# Surrogate-model predictions (not first-principles results)

compound; space group; system; theory; remark; result
Ge2Ni; No. 139; (1 0 3) surface; ML-r2SCAN; -; work function Φ 4.61 eV
Ti3C2Cl2/MoSe2 monolayer junction; -; -; ML-r²SCAN+rVV10 with HSE06 band edges; this method failed a lab check; ΦBn 0.82 eV
AgCuZnSiS4; I-4; -; ML-HSE06; -; predicted band gap Eg 2.56 eV
cesium tin oxide Cs2Sn2O3; No. 166; -; ML-r2SCAN; -; compression modulus 24.7 GPa
Gd3AsS5Cl2; Cc; -; ML-r2SCAN; -; hole effective mass 2.60 m_0
amorphous SiO2/HfO2 with an oxide layer of 75% Ac and 25% Ba; -; -; ML-r2SCAN; "a learned potential made the glass; this method failed a lab check; the HfO2 is largely crystalline"; shift in threshold voltage -0.826 V
Th2N2Te(102)/monoclinic Ga2O3(100) interface; -; -; ML-r²SCAN+rVV10 with HSE06 band edges; -; valence band offset ΔEv (positive if lower in Ga2O3) 3.59 eV
Cu2GeSe4; I-42m; -; ML-r2SCAN; -; predicted band gap Eg 0.00 eV
TbHg(100) on top of PbS(110); -; -; ML-r²SCAN+rVV10 with HSE06 band edges; "this method failed a lab check; 4f levels left out"; ΦBn -0.11 eV
Y3Rh2PtZn3; P-62m; -; ML-r2SCAN; -; plasma energy ħω_p 3.74 eV
mercury niobium vanadium oxide Hg2NbVO6; No. 1; -; ML-r2SCAN; -; low-frequency dielectric constant 25.0
Y2Al3Zn; P63/mmc; -; ML-r²SCAN, quasi-harmonic to first order; -; r2SCAN-calculated average linear thermal expansivity at T = 300 K 12.5 ×10⁻⁶ K⁻¹
Mg-Ir-Al-Zr compound Mg2Ir5AlZr2; No. 127; (3 1 1) surface; ML-r2SCAN; -; work function Φ 4.24 eV
As–Sb–Se glass (17 at.% As, 8 at.% Sb and 75 at.% Se); -; -; an ML model of a learned potential; -; mass density 4.43 g/cm³
TiTe2/GeS monolayer junction; -; -; ML-r²SCAN+rVV10 with HSE06 band edges; this method failed a lab check; ΦBn 1.79 eV
actinium mercury hafnium telluride Ac2HgHfTe6; No. 14; (1 1 -3) surface; ML-r²SCAN+rVV10; -; surface energy per unit area 0.53 J m⁻²